Machine-learning estimates, not calculations

a tetragonal CoPt(101)/orthorhombic CaSO4(100) stack was studied in estimated r²SCAN+rVV10 (remark: this method failed a lab check: work of separation), where its work of separation equals 0.44 J/m².

Within estimated r²SCAN+rVV10, Pm-3m ScAl3(111) on P63/mmc Ti3Al(0001) is found to have a work of separation of 3.68 J/m².

an orthorhombic PbO(100)/rhombohedral MgPdF6(01-12) stack was studied in estimated r²SCAN+rVV10, where its work of separation equals 0.61 J/m².

a cubic LuRh2(100)/rock-salt HoS(100) stack was studied in estimated r²SCAN+rVV10, where its work of separation equals 2.33 J/m².

a cubic TlBr(110)/cubic KTaO3(110) stack was studied in estimated r²SCAN+rVV10, where its work of separation equals 0.84 J/m².

Within estimated r²SCAN+rVV10, a hexagonal NbN(10-10)/tetragonal MgSiAs2(100) stack (remark: this method failed a lab check: work of separation) is found to have a work of separation of 1.03 J/m².

an aragonite-type LaBO3(101)/rhombohedral Ba3W2O9(01-12) stack was studied in estimated r²SCAN+rVV10, where its work of separation equals 0.77 J/m².

a cubic AuZn(111)/hexagonal HfB2(10-11) stack was studied in estimated r²SCAN+rVV10, where its work of separation equals 2.59 J/m².

Within estimated r²SCAN+rVV10, a cubic LaRh2(100)/hexagonal Hf5Si3(10-10) stack is found to have a work of separation of 3.94 J/m².

a hexagonal Nb5N6(0001)/D022 NbGa3(001) stack was studied in estimated r²SCAN+rVV10, where its work of separation equals 2.22 J/m².

the Ce(001)/LiF(001) interface was studied in estimated r²SCAN+rVV10 (remark: this method failed a lab check: a work of adhesion's change between two substrates), where its work of separation equals 0.37 J/m².

the Ni(001)/Ta-terminated Ta2N(10−11) interface was studied in estimated r²SCAN+rVV10 (remark: this method has passed no lab check, and failed one on pairs that react), where its work of separation equals 5.17 J/m².

an orthorhombic Zn2SnO4(010) [spinel (110)]/cubic BAs(110) stack was studied in estimated r²SCAN+rVV10, where its work of separation equals 2.69 J/m².

Within estimated r²SCAN+rVV10, an orthorhombic YGe(001)/cubic VH2(110) stack is found to have a work of separation of 1.9 J/m².

Within estimated r²SCAN+rVV10, the Cr(110)/RhSi(001) interface (remark: this method has passed no lab check, and failed one on pairs that react) is found to have a work of separation of 3.84 J/m².

Within estimated r²SCAN+rVV10, a hexagonal ZnS(10-10)/trigonal HfS2(0001) stack is found to have a work of separation of 0.28 J/m².

a bcc Li(111)/bcc Nb(110) stack was studied in estimated r²SCAN+rVV10, where its work of separation equals 1.81 J/m².

a L12 ScRh3(110)/L10 NbIr(100) stack was studied in estimated r²SCAN+rVV10, where its work of separation equals 6.4 J/m².

Within estimated r²SCAN+rVV10, a tetragonal SrWO4(001)/rhombohedral PrAlO3(01-12) stack is found to have a work of separation of 1.31 J/m².

Within estimated r²SCAN+rVV10, an orthorhombic K2PtS2(001)/chalcopyrite CuAlTe2(110) stack is found to have a work of separation of 0.33 J/m².

Within estimated r²SCAN+rVV10, a hexagonal NbSe2(0001)/hexagonal VB2(10-12) stack is found to have a work of separation of 1.81 J/m².

Within estimated r²SCAN+rVV10, a fcc Pt(111)/rock-salt TbAs(100) stack is found to have a work of separation of 2.93 J/m².

Within estimated r²SCAN+rVV10, a zircon-type ZrSiO4(110)/tetragonal Cu2CdSiTe4(001) stack is found to have a work of separation of 0.36 J/m².

P63/mmc Re(10-11) on Fd-3m LuIr2(100) was studied in estimated r²SCAN+rVV10, where its work of separation equals 4.8 J/m².